compound; symmetry; case; theory; remark; result
Bi2PbPo3Te; P4322, no. 95; -; ML-r2SCAN+rVV10; -; bulk modulus B_0 34 GPa
Mo3O12Y2; Pba2, no. 32; substitutional N on the O site, at the chemical potential limit most favorable to the defect; ML-r2SCAN with HSE06 band edges; further charges may be stable; E_form (E_F at midgap) 3.4 eV